Machine-learning estimates, not calculations

Calculations on the N_i defect paired with the Cu interstitial at nearest-neighbour distance in monoclinic HfO2 (space group P21/c) with ML-predicted HSE06 (remark: shallow levels aren't counted) yield an energy of the +1/0 transition above the valence band top of 2.53 eV.

Calculations on a complex of Si in place of one Ti atom and Zr on the Ti site in anatase TiO2 with surrogate HSE06 (remark: shallow levels aren't counted) yield a ε(+1/0) referenced to the valence band edge of 0.68 eV.

Calculations on the 1NN complex of substitutional Bi on the Si site with Pd on the Si sublattice in silicon with estimated HSE06 (remark: shallow levels aren't counted) yield a +1/0 thermodynamic level (from VBM) of 0.5 eV.

Calculations on Ag on C's site next to Na on Si's site in 4H-SiC with ML-predicted HSE06 (remark: shallow levels aren't counted) yield a ε(-2/-3) − E_V of 2.89 eV.

With ML-predicted HSE06, we obtain for Ga occupying one Zr site and substitutional Ba on the Zr site side by side in monoclinic ZrO2 (remark: shallow levels aren't counted) a 0/-1 charge-state transition energy above the VBM of 0.84 eV.

Calculations on substitutional calcium on the lanthanum sublattice beside carbon replacing a lanthanum atom in hexagonal La2O3 (space group P-3m1) with ML-HSE06 (remark: shallow levels aren't counted) yield a transition level for +3/+2 relative to the VBM of 0.45 eV.

Calculations on interstitial F beside Sn on the Ga site in β-Ga2O3 with ML-predicted HSE06 (remark: shallow levels aren't counted) yield an energy of the +1/0 transition above the valence band top of 0.78 eV.

Calculations on Nb replacing an Al atom beside Mg in place of one Al atom in α-Al2O3 with estimated HSE06 (remark: shallow levels aren't counted) yield a position of the 0/-1 level above the VBM of 5.53 eV.

Calculations on a complex of Se occupying one O site and a single Nb atom replacing Si at nearest-neighbour separation in α-quartz SiO2 with ML-estimated HSE06 (remark: shallow levels aren't counted) yield a E(+1/0) − E_VBM of 4.44 eV.

Calculations on Ge on the Ga sublattice paired with the P-on-Ga substitution at nearest-neighbour distance in zinc-blende GaP with surrogate HSE06 (remark: shallow levels aren't counted) yield a (+3/+2) level measured from the valence band maximum of 0.64 eV.

Calculations on a complex of an empty La lattice site and the La monovacancy at nearest-neighbour separation in rhombohedral LaAlO3 (space group R-3c) with ML-HSE06 (remark: shallow levels aren't counted) yield a (-5/-6) level measured from the valence band maximum of 1.59 eV.

With ML-predicted HSE06, we obtain for the Fe_i defect next to P at a site normally held by Al in wurtzite AlN (remark: shallow levels aren't counted) a 0/-1 thermodynamic level (from VBM) of 4.64 eV.